Learned estimates of DFT results for real and hypothetical materials (not calculations):

formula & space group & method & predicted VBM–CBM gap [eV] \\
\hline
Cu6Zn8Ga & R-3 & ML-r2SCAN & 0.00 \\
magnesium pyrovanadate (Mg2V2O7) & C2/m & ML-r²SCANh & 3.89 \\
Ba2Cu2Al & R-3m & ML-r2SCAN & 0.00 \\
HfZrRh6 & P4/mmm & ML-r²SCAN+D4 & 0.00 \\
SrTiVO5 & C2/c & ML-r²SCAN+U & 0.39 \\
Zr5In12Ga18Ge12Te18 & C2/m & ML-r²SCAN+rVV10 & 0.00 \\
KCl & F-43m & ML-r²SCAN+rVV10 & 5.46 \\
EuAu3In3 & Pmmn & ML-r2SCAN & 0.00 \\
Ca6Cd2Sn4Ge3Te12Se4 & Cm & ML-r2SCAN & 0.66 \\
MgVPd6 & P4/mmm & ML-r2SCAN & 0.00 \\
TiAu6Al & C2/m & ML-r2SCAN & 0.00 \\
La4Ga8SiNi6Sn & Pm & ML-r2SCAN & 0.00 \\
Y2CuAg3 & P4mm & ML-r2SCAN & 0.00 \\
Ba8CoGa2 & C2/m & ML-r2SCAN & 0.00 \\
TiAg2Ge & I4/mmm & ML-r2SCAN & 0.00 \\
Pt3H & I4/mmm & ML-r2SCAN & 0.00 \\